Learned estimates of DFT results (not calculations).

In5HfP6(10-1) surface (C2/m)
functional: ML-r²SCAN+rVV10
work function φ: 4.46 eV

AuMn2GaS4 (I-42m), neutral V_{Mn}, at the Mn-rich extreme
functional: ML-r²SCAN
E_form: 3.13 eV

Pt7Cu on 4H-SiC (0001)
functional: ML-r²SCAN
interfacial energy γ: -0.77 J m⁻²

NaIr3 (I4/mmm)
functional: ML-r²SCAN
formation energy per atom: 0.18 eV/atom